Calculated results with some random noise added

Compound  System  Method  Remark  ε(2+/+) − E<sub>v</sub> [eV]
ferroelectric orthorhombic HfO<sub>2</sub>  La incorporated on the Hf sublattice next to Zr incorporated on the Hf sublattice (LaHf–ZrHf)  approximate hybrid DFT (HSE06)  the host may rearrange around La_Hf–Zr_Hf(+1); the host may rearrange around La_Hf–Zr_Hf(+2)  0.26